At the ML-r2SCAN with hybrid band edges level, a silicon channel with an a-AlNdO3 dielectric (remark: a learned potential made the glass; this method failed a lab check; 4f levels left out) shows an electron barrier of 1.85 eV.
At the ML-r2SCAN, quasi-harmonic to first order level, Na3Al2As3 (Cmcm) shows a mean linear thermal expansion at 300 K by r2SCAN of 21.7 10⁻⁶/K.